Surrogate-model predictions

Pt(111)/CoSi(001) interface
functional: ML-r2SCAN+rVV10
remark: this method has passed no lab check, and failed one on pairs that react
work of separation: 3.82 J m-2

film of hexagonal Co(10-11) on monoclinic Ni3Sn4(20-1)
functional: ML-r2SCAN+rVV10
work of separation: 2.94 J m-2

film of hexagonal Sc5Ge3(10-10) on perovskite GdScO3(001)
functional: ML-r2SCAN+rVV10
remark: this method failed a lab check: work of separation
work of separation: 2.45 J m-2

film of monoclinic Pd7Se2(001) on tetragonal CuBSe2(101)
functional: ML-r2SCAN+rVV10
remark: this method failed a lab check: work of separation
work of separation: 1.57 J m-2